VZrTe2 (P6_3/mmc, no. 194) was studied in ML-r²SCAN, where its reflectance at 550 nm equals 39.4 %.
Sn2HfRh (P-1) was studied in ML-r²SCAN, where its average sound speed v_avg equals 2.27 km/s.
Pt2CoSe4 (Fd-3m, no. 227) was studied in ML-r²SCAN, where its cohesion energy equals 4.10 eV atom⁻¹.
PaICl6 (C2/m, no. 12) was studied in ML-r2SCAN+rVV10 shifted to the HSE06 gap, where its direct-transition absorption coefficient α(589 nm) equals 0.0 per μm.
Within ML-r²SCAN, Hf5Sn3S (P63/mcm) is found to have a single-crystal elastic constant C11 of 240 GPa.
Pb3H10CaCl2O2S (Pna2_1, no. 33) was studied in ML-r2SCAN+rVV10, where its single-crystal elastic constant C11 equals 43 GPa.
ScY2N2 (R-3m) was studied in ML-r2SCAN+rVV10, where its total density of states (TDOS) at EF equals 0.338 per eV per atom.
The point defect N_{O} in W2BaTeO9 (P2_1, no. 4) was studied in ML-r2SCAN with HSE06 band edges (remark: further charges may be stable), where its Ec − ε(0/-1) equals 2.90 eV.
Zn5CrLa4 (P4/mmm, no. 123) was studied in ML-r²SCAN, where its reflectance trough wavelength equals 615 nm.
Within ML-r²SCAN, CaPd2 (Imma) is found to have an interband contribution to ε2 at 2 eV of 16.9.
Within ML-r2SCAN+U+rVV10 and r2SCAN+U, cobalt dioxide (CoO2) (P6_3mc, no. 186) is found to have a piezoelectric voltage constant g33 maximized over crystal orientation of 17 mV m/N.
Within ML-r2SCAN with HSE06's shift, amorphous 88SiO2–12SnO2 (mol%) (remark: a learned potential made the glass; this method failed a lab check) is found to have an index of refraction (n) for 633 nm light of 1.524.
Within ML-r2SCAN+rVV10, amorphous 88HfO2–12SrO (mol%) (remark: a learned potential made the glass) is found to have an average bond length d_avg of 2.174 Å.
Within ML-r²SCAN, MgSnAsSb (Cc) is found to have a band center of the strongest IR absorption of 272 cm^-1.
Within ML-r²SCAN, Y3Mg5PIr2Pd7 (Cmmm) is found to have an average sound speed v_avg of 2.46 km/s.
Within ML-r²SCAN, Zr5Al4 (P63/mcm) is found to have an interband contribution to ε2 at 3 eV of 13.6.
Within ML-r²SCAN, LaU2Si4 (Immm, no. 71) is found to have a net magnetization of 0.000 μB per atom.
Within ML-r²SCAN, ReLa6 (R-3, no. 148) is found to have an abs((N_↑ − N_↓)/(N_↑ + N_↓)) at EF of 1.6 %.
Within ML-r²SCAN, Zr3SPt2Zn3 (P-62m, no. 189) is found to have an interband contribution to ε2 at 0.5 eV of 66.
Within ML-r²SCAN, the neutral point defect V_{S} in AlSr2PS6 (Fm-3m, no. 225) is found to have a change in total cell magnetization due to one vacancy of -0.002 μ_B.
Within ML-r²SCAN, V6Mn2Ta4Zr3Y4 (R-3m, no. 166) is found to have a transport spin polarization Pt of 3 %.
Within ML-r2SCAN+rVV10 shifted to the HSE06 gap, C14H19BrAs2 (P-1) is found to have a constringence of 22.7.
Within ML-r2SCAN+rVV10, a (1 0 -1)-oriented PSe surface (P2_1/c, no. 14) is found to have a predicted band gap energy at the crystal face of 2.18 eV.
Within ML-r²SCAN, Co4IrY (F-43m, no. 216) is found to have a Young's modulus E of 135 GPa.
Within ML-r2SCAN+rVV10, AuCoCuSe3 (Pca2_1, no. 29) is found to have a saturation magnetisation μ_0M_s of 0.008 T.
Within ML-r2SCAN+rVV10, Al2Se2S (C2/m, no. 12) (evaluated at temperature T = 300 K) is found to have a heat-carrier mean free path (median) of 38 nm.
Pt3PdAs8 (Pm-3m, no. 221) was studied in ML-r²SCAN, where its lowest plasmon frequency equals 19.4 eV.
Within ML-r²SCAN, Cu2Pd8Ge (C2/m, no. 12) is found to have a hyperbolic window width of 0.000 eV.
Within ML-r2SCAN+rVV10, TbZn (110) on Nb2B3 (111) is found to have a contact potential across the interface of -0.79 eV.
Within ML-r2SCAN+rVV10, cesium tetrachloromercurate (Cs2HgCl4) (Pnma, no. 62) is found to have a hole effective mass along c of 6.0 m₀.
tetragonal barium titanate (110) on platinum manganese (001) was studied in ML-r2SCAN+rVV10, where its shortest interfacial contact distance equals 1.94 Å.
RuHfGe (P-62m, no. 189) was studied in ML-r²SCAN, where its single-crystal elastic constant C11 equals 342 GPa.